# Predictions of a model fitted to DFT (not simulated directly)

With ML-HSE06 + SOC, we obtain for AlAs0.8125Sb0.1875/Zn0.9375Mg0.0625S0.3125Se0.6875 on GaAs(110) (remark: this method failed a lab check) a hole barrier from the first layer into the second of 1.14 eV.

Calculations on the MgS–In0.3125Ga0.6875As0.5P0.5 heterointerface, coherently strained to (001)-oriented GaAs with ML-HSE06 + SOC (remark: this method failed a lab check) yield a hole barrier from the first layer into the second of -2.30 eV.